# Values estimated by a neural network for materials that may not exist (not first-principles results)

When amorphous Zr51B31Ta12Mo6 is calculated with ML-r²SCAN (remark: a learned potential made the glass), the mass per unit volume is 7.63 g/cm³.

We ran ML-r2SCAN+rVV10 on melt-quenched amorphous magnesium-antimony-tellurium-selenium (15 at.% Mg, 28 at.% Sb, 38 at.% Te and 19 at.% Se) (remark: a learned potential made the glass) and found that its mass per unit volume is 5.27 g/cm³.

When melt-quenched amorphous Ta-La-Si-Ti-O (cation ratio Ta:La:Si:Ti = 62:16:15:7) is calculated with ML-r2SCAN+rVV10 (remark: a learned potential made the glass), the mass per unit volume is 6.53 g/cm³.

When amorphous Ge23Ag12As20Se45 is calculated with ML-r2SCAN+rVV10 (remark: a learned potential made the glass), the mass per unit volume is 5.15 g/cm³.